Surrogate-model predictions

compound; space group; case; theory; result
bulk 2H-MoS2; -; nearest-neighbour configuration of Y occupying one Mo site and interstitial Cu; estimated HSE06; pair binding energy for a Fermi level at the conduction band's bottom 0.76 eV
polar orthorhombic HfO2; -; substitutional Te on the O site adjacent to an empty Hf lattice site; ML-predicted HSE06; energy released by the reaction Te_O(+4) + v_Hf(0) → Te_O–v_Hf(+4) 7.51 eV
α-quartz SiO2; -; Ca on Si's site next to P on Si's site; ML-HSE06; binding energy (positive if they attract) (Ca_Si(-1) + P_Si(+1) → Ca_Si–P_Si(0)) 1.89 eV
quartz-type GeO2; -; molybdenum replacing a germanium atom next to an extra, interstitial lithium atom; estimated HSE06; fixed-charge binding energy for Mo_Ge(+1) + Li_i(+1) → Mo_Ge–Li_i(+2) -0.52 eV
In0.5Ga0.5As, with In and Ga in alternate (001) planes (the real alloy is mostly random); -; La_Ga-Cl_i complex; surrogate HSE06; E_B (neutral) 0.32 eV
4H-SiC; -; single Al atom replacing Si directly beside the Ba-on-C substitution; ML-predicted HSE06; binding energy (positive if they attract) (Al_Si(0) + Ba_C(+2) + h⁺ → Al_Si–Ba_C(+3)) 1.54 eV
HfSiO4; I41/amd; Cl_O-Ti_Hf pair; estimated HSE06; equilibrium binding energy at the conduction band's bottom 0.18 eV
C; Fd-3m; S_C substitutional defect next to the Sb-on-C substitution; ML-HSE06; pair binding energy at total charge +2 -1.83 eV
HfZrO4; Pc; Sc on Hf's site next to Y on Zr's site, an ordered alloy; surrogate HSE06; pair binding energy at total charge -2 -0.14 eV
bixbyite In2O3; -; complex of Ti substituting for In and one Mo atom in place of a host In atom at nearest-neighbour separation; ML-predicted HSE06; neutral-state association energy -0.29 eV
β-Ga2O3; C2/m; lithium substituting for gallium next to a V_Ga vacancy; ML-estimated HSE06; binding energy for Li_Ga(-2) + v_Ga(+1) → Li_Ga–v_Ga(-1) 1.05 eV
cubic CdTe; -; Al on Cd's site next to a vacancy of Cd; estimated HSE06; charge-conserving binding energy for Al_Cd(+1) + v_Cd(-2) → Al_Cd–v_Cd(-1) 0.65 eV
zinc-blende GaAs; -; S_As-Ga_i pair; surrogate HSE06; binding energy, neutral complex from neutral partners 0.53 eV
wurtzite GaN; -; Ge_Ga-W_Ga complex; surrogate HSE06; reaction energy gain for Ge_Ga(+1) + W_Ga(+3) → Ge_Ga–W_Ga(+4) -1.45 eV
m-ZrO2; -; Ta_Zr substitutional defect immediately neighbouring the W-on-Zr substitution; ML-estimated HSE06; binding energy (attraction positive) for Ta_Zr(0) + W_Zr(-1) → Ta_Zr–W_Zr(-1) 0.15 eV
bixbyite Sc2O3; -; Si_Sc-K_i complex; estimated HSE06; pair binding energy at total charge +2 0.28 eV